A fitted model's guesses for known or invented materials (not calculations).

Sr-Ni-Zr compound SrNi$_{3}$Zr$_{2}$ [P6/mmm, no. 191] by ML-r²SCAN → imaginary part of the dielectric constant due to interband transitions at 0.75 eV 43
Ca-La-Zn-Cu compound CaLa$_{2}$Zn$_{14}$Cu$_{2}$ [Fmmm, no. 69] by ML-r²SCAN → imaginary part of the dielectric constant due to interband transitions at 0.75 eV 62
Y-Ir-Pd compound YIr$_{5}$Pd$_{2}$ [Immm, no. 71] by ML-r²SCAN → imaginary part of the dielectric constant due to interband transitions at 0.75 eV 87
Ba-Rh-Pt-Sn compound Ba$_{2}$Rh$_{2}$PtSn$_{3}$ [P2/c, no. 13] by ML-r²SCAN → imaginary part of the dielectric constant due to interband transitions at 0.75 eV 36
nickel lithium oxide NiLiO$_{3}$ [R-3c, no. 167] by ML-r2SCAN+U → imaginary part of the dielectric constant due to interband transitions at 0.75 eV 16
Sn$_{3}$Ag$_{9}$Ta$_{2}$Po$_{12}$S$_{8}$ [P-6m2, no. 187] by ML-r²SCAN → imaginary part of the dielectric constant due to interband transitions at 0.75 eV 6
scandium cobalt ruthenium oxide ScCoRuO$_{6}$ [P312, no. 149] by ML-r2SCAN+U → imaginary part of the dielectric constant due to interband transitions at 0.75 eV 4.9
Sr2Ir2AuSn3 [Cm] by ML-r²SCAN → imaginary part of the dielectric constant due to interband transitions at 0.75 eV 34